Estimates for ideal, clean interfaces

Fm-3m Au(111) on R-3c GaF3(01-12) / ML-r2SCAN+rVV10 (remark: this method failed a lab check: work of separation) / work of separation 0.46 J/m²
orthorhombic SrZnO2 (001)/rhombohedral Al4C3 (0001) / ML-r2SCAN+rVV10 / work of separation 1.83 J/m²